Approximate values from a learned model (not simulated directly)

According to ML-r2SCAN+rVV10 and r2SCAN, Ru4GeSi3 (R3) has a largest longitudinal piezoelectric charge coefficient of 5 pC/N. At the ML-r2SCAN level, B8O (Cm) shows a largest longitudinal piezoelectric charge coefficient of 1 pC/N. According to ML-r2SCAN+rVV10 and r2SCAN, Na2SiSe3 (Cmc21) has a largest longitudinal piezoelectric charge coefficient of 8 pC/N. According to ML-r2SCAN+rVV10 and r2SCAN, Al3Ga4Te2IrS10 (I4_1md) has a largest longitudinal piezoelectric charge coefficient of 2 pC/N. At the ML-r2SCAN level, Fr3SeO4F (P-43m) shows a largest longitudinal piezoelectric charge coefficient of 14 pC/N. At the ML-r2SCAN+rVV10 and r2SCAN level, GaAgSSe (Cc) shows a largest longitudinal piezoelectric charge coefficient of 7 pC/N. According to ML-r2SCAN, Mn3P11 (Cm) has a largest longitudinal piezoelectric charge coefficient of 1 pC/N. According to ML-r2SCAN+U and HSE06, CoBaGeO4 (P4_122) has a largest longitudinal piezoelectric charge coefficient of 0 pC/N. At the ML-r2SCAN level, Pb4RuVO10 (I4mm) shows a largest longitudinal piezoelectric charge coefficient of 19 pC/N. According to ML-r2SCAN, W2SrTeO9 (P2_1) has a largest longitudinal piezoelectric charge coefficient of 11 pC/N. At the ML-r2SCAN level, monoclinic Mo2BaTeO9 shows a largest longitudinal piezoelectric charge coefficient of 18 pC/N. According to ML-r2SCAN+rVV10 and r2SCAN, Zn2MgSe3 (Cc) has a largest longitudinal piezoelectric charge coefficient of 2 pC/N. According to ML-r2SCAN+rVV10 and r2SCAN, Sr4SnTe5 (I4) has a largest longitudinal piezoelectric charge coefficient of 5 pC/N. According to ML-r2SCAN, MgAg2GeSe4 (I-42m) has a largest longitudinal piezoelectric charge coefficient of 6 pC/N. According to ML-r2SCAN, RhZrSb (F-43m) has a largest longitudinal piezoelectric charge coefficient of 2 pC/N. According to ML-r2SCAN, Sr2RuO5 (I4mm) has a largest longitudinal piezoelectric charge coefficient of 18 pC/N.